crystal  symmetry  functional  volume [Å³/atom]
NaScGe2Br8  P-6m2  ML-r2SCAN+rVV10  30.3
Li2HgGeSe4  I-42m  ML-r2SCAN+rVV10  24.0
MgScCo2O5  Pmma  ML-r2SCAN  10.3
TiCrAs2  P-6m2  ML-PBEsol  15.5